# Approximate values from a learned model for materials that may not exist

crystal & theory & remark & Φ$_m$,eff [eV] \\
\hline
Y$_3$Ba deposited on amorphous Al$_2$O$_3$, with 7 O/nm² at the interface & ML-r²SCAN & a learned potential made the glass; this method failed a lab check & 3.1 \\
MnTi deposited on amorphous SiO$_2$ & ML-r²SCAN & a learned potential made the glass; this method failed a lab check & 3.7 \\
Cd$_3$Bi deposited on amorphous HfO$_2$, with 4.5 O/nm² at the interface & ML-r²SCAN & a learned potential made the glass; this method failed a lab check & 4.8 \\
crystalline Hf3VC4 on amorphous SiO2 & ML-r²SCAN & a learned potential made the glass; this method failed a lab check & 4.1 \\
LuW deposited on amorphous ZrO$_2$ & ML-r²SCAN & a learned potential made the glass; this method failed a lab check & 3.6 \\
Os$_3$Ir deposited on amorphous HfO$_2$, with 7 O/nm² at the interface & ML-r²SCAN & a learned potential made the glass; this method failed a lab check & 5.5 \\
crystalline Ir3Ag on amorphous HfO2 with 2 O/nm² between them & ML-r²SCAN & a learned potential made the glass; this method failed a lab check & 5.3 \\
LuV on amorphous SiO2 & ML-r²SCAN & a learned potential made the glass; this method failed a lab check & 3.2 \\